Task: estimate the ML-r²SCAN+rVV10 shifted to the HSE06 gap result for Cs4FCl3 (Cmmm).
Answer: absorption threshold for vertical transitions at α = 1 μm⁻¹ 6.41 eV

Q: What does ML-r²SCAN give for BMnFe2 (F-43m)?
A: The intensity reflection coefficient at 633 nm is 57.4 %.